Learned estimates of DFT results for known or invented materials.

Crystal & Symmetry & Functional & Result \\
\hline
Y₁₂RuO₂₀ & I23 & ML-r²SCAN, averaged at 300 K, over all directions & average effective mass of holes 13.0 m0 \\
Ca₃B₂Se₃S₃ & I222 & ML-DFT (r2SCAN) & hole effective mass mh* 0.78 m0 \\
Mg₃Se₂S & P6₃/mmc & ML-r²SCAN+rVV10 & hole effective mass mh* 1.00 m0 \\
BaLaMgRuO6 & I-4 & ML-r²SCAN+rVV10 & hole effective mass mh* 3.9 m0 \\
SnGeTe₃Se₃O₂ & Pc & ML-r²SCAN+rVV10 & hole effective mass mh* 0.89 m0 \\
Ge₈H₁₂Cd₂O₁₁ & P1̄ & ML-r²SCAN+rVV10 & hole effective mass mh* 4.9 m0 \\
CaNiCr₂O₈ & C2/c & ML-r²SCAN+U & hole effective mass mh* 4.6 m0 \\
Na3Sc3CrO8 & R-3m & ML-DFT (r2SCAN) & hole effective mass mh* 4.9 m0 \\